| Compound | Method | Remark | Estimated Tauc optical gap [eV] |
|---|---|---|---|
| amorphous Sb45Sc55 | ML-r²SCAN with HSE06's shift | a learned potential made the glass; this method failed a lab check | 2.04 |
| amorphous Si63B37 oxynitride with 41% N | ML-r²SCAN with HSE06's shift | a learned potential made the glass; this method failed a lab check | 5.24 |